At the ML-DFT-r2SCAN level, Ca3Ti in Pnma, orthorhombic shows a phonon-limited resistivity at 300 K of 81 μΩ cm. At the ML-DFT-PBEsol level, Th2C in P-3m1, trigonal shows a phonon-limited resistivity at 300 K of 32.7 μΩ cm.